crystal, method, remark, work of separation W_sep [J/m^2]
Pm-3m Ca3BiN(110) on I4/m Nb5Se4(110), ML-r2SCAN+rVV10, this method failed a lab check, 0.92
Fm-3m Cu(111) on C2/c CaAl4O7(110), ML-r2SCAN+rVV10, this method failed a lab check, 1.28
monoclinic hafnium trisulfide (001)/cubic hafnium oxide (111) interface, ML-r2SCAN+rVV10, this method failed a lab check, 0.38
monoclinic Bi₂In₄S₉(001)/cubic Nb₃Au(110) interface, ML-r2SCAN+rVV10, this method failed a lab check, 3.37
rhombohedral KYS₂(101̄4)/tetragonal tin dioxide (101) interface, ML-r2SCAN+rVV10, this method failed a lab check, 1.03
tetragonal germanium dioxide (100)/trigonal silicon ditelluride (0001) interface, ML-r2SCAN+rVV10, this method failed a lab check, 0.32
hexagonal Hf₅Al₃N(101̄0)/hexagonal manganese bismuth (101̄0) interface, ML-r2SCAN+rVV10, this method failed a lab check, 1.98
tantalum nitride (112̄0) [P6̄m2]/cubic scandium trialuminide (111) interface, ML-r2SCAN+rVV10, this method failed a lab check, 3.23